compound; symmetry; case; functional; remark; result
AlN (0001) contacted by YIr₂; -; -; ML-r2SCAN with HSE06 band edges; this method failed a lab check; barrier height ΦBn 3.09 eV
amorphous Ca66Zr21Si13; -; -; ML-r²SCAN; a learned potential made the glass; material density 2.30 g/cm3
diamond (001) contacted by CaGe₂; -; -; ML-r2SCAN with HSE06 band edges; this method failed a lab check; barrier height ΦBn 4.49 eV
NiRu4Al5; I4/mmm; -; ML-r²SCAN; -; ωp 5.58 eV
STa₃; I4̄2m, no. 121; -; ML-r²SCAN; -; estimated band gap 0.00 eV
HgSe₃Zn₂; Imm2, no. 44; -; ML-r2SCAN+rVV10; -; shear modulus 22.7 GPa
LaNiZn₂; Cmcm, no. 63; -; ML-r²SCAN; -; ωp 3.90 eV
melt-quenched amorphous Al–P–La–B–O (27.3 at.% Al, 5.3 at.% P, 3 at.% La, 2.3 at.% B and 62.1 at.% O); -; -; ML-r2SCAN+rVV10; a learned potential made the glass; elastic modulus (E) 112 GPa
HLi₂Pd₂(011) surface; Cmce, no. 64; -; ML-r²SCAN; -; γ_surf 0.99 J/m^2
melt-quenched amorphous Si–Y–Sc–O (22.1 at.% Si, 10.7 at.% Y, 2.8 at.% Sc and 64.4 at.% O); -; -; an ML model of a learned potential; -; mass density ρm 3.25 g/cm3
BaCaF₆Mn; Cmm2, no. 35; -; ML-r²SCAN; -; optical dielectric constant 2.26
Ti-terminated CaTiO₃ (010) (orthorhombic perovskite type) covered by K (110); -; -; ML-r2SCAN+rVV10; this method failed a lab check; work of separation W_sep 0.95 J/m^2
Cu (100) (Fm3̄m)/Pb₂OClF (010) (Cmme) interface; -; -; ML-r2SCAN+rVV10; this method failed a lab check; work of separation W_sep 0.60 J/m^2
Al₂B₂F₂O₆Sn; I4₁/amd, no. 141; C replacing O (C_{O}); ML-r2SCAN with HSE06 band edges; further charges may be stable; (0/−) defect level above the top of the valence band 2.44 eV
monolayer PdS₂ contacted by As (011̄2); -; -; ML-r2SCAN+rVV10 with HSE06 band edges; this method failed a lab check; barrier height ΦBn 0.58 eV
Zn3B7O13I; F-43c; -; ML-r2SCAN+U; -; effective mass of a hole (m*h) 6.1 mₑ
C28H24CoN6O8; P-1; -; ML-r2SCAN+rVV10; -; effective mass of a hole (m*h) 21.9 mₑ
Ce2Fe17C3; R-3m; (10-14) surface; ML-GGA-PBEsol; -; γ_surf 2.53 J/m^2
CsS₂Tb; R3̄m, no. 166; -; ML-r2SCAN+rVV10; -; formation energy from the elements -2.18 eV/atom
BNi₆P₂; Fm3̄m, no. 225; -; ML-r²SCAN; -; shear modulus 52 GPa
MoP (0001) (P6̄m2)/SrP (101̄0) (P6̄2m) interface; -; -; ML-r2SCAN+rVV10; this method failed a lab check; work of separation W_sep 2.55 J/m^2
Si₂CN₄ (100) (Aea2) on a HfS₂ (0001) (P3̄m1) substrate; -; -; ML-r2SCAN+rVV10 with HSE06 band edges; -; valence band offset ΔEv (positive if lower in HfS₂) -0.56 eV
amorphous Hf84Mg11Si5 oxide; -; -; ML-r2SCAN with HSE06's shift; "a learned potential made the glass; this method failed a lab check"; estimated optical gap E_opt from Tauc extrapolation 5.56 eV
AgBIr₂Sc; P4/mmm, no. 123; -; ML-r²SCAN; -; bulk modulus 199 GPa
ZnO (0001̄) contacted by YSe; -; -; ML-r²SCAN; -; specific interface energy γi -3.29 J/m^2
H₇KNi₃O₃; C2/m, no. 12; -; ML-r2SCAN+rVV10; -; average electron effective mass 1.62 mₑ
Xe (100) (Fm3̄m)/SmSI (0001) (R3̄m) interface; -; -; ML-r2SCAN+rVV10; this method failed a lab check; work of separation W_sep 0.12 J/m^2
a-FeCoSiB (atomic ratio Fe:Co:Si:B = 57:17:9:17); -; -; ML-r²SCAN; "a learned potential made the glass; the modulus is about 15% above a fully relaxed glass's"; elastic modulus (E) 175 GPa
β-Al₀.₇₅In₀.₅Ga₀.₇₅O₃/β-(Al₀.₂₅Ga₀.₇₅)₂O₃ heterojunction on β-AlGaO₃(001); -; -; an ML model of a dielectric-dependent hybrid+SOC; this method failed a lab check; valence band offset ΔEv (positive if lower in β-Al₀.₅Ga₁.₅O₃) 0.20 eV
Au₃FeRu₂; P4/mmm, no. 123; neutral Fe-site vacancy (V_{Fe}), Fe-rich; ML-r²SCAN; -; energy of formation 0.76 eV
AlBe₂PTe₂; Cmc2₁, no. 36; -; ML-HSE; -; estimated band gap 2.52 eV
β-Al0.5In0.25Ga1.25O3/β-Al1.25In0.5Ga0.25O3 on β-Ga2O3(001); -; -; an ML model of a dielectric-dependent hybrid+SOC; this method failed a lab check; valence band offset ΔEv (positive if lower in β-Al₁.₂₅In₀.₅Ga₀.₂₅O₃) 0.18 eV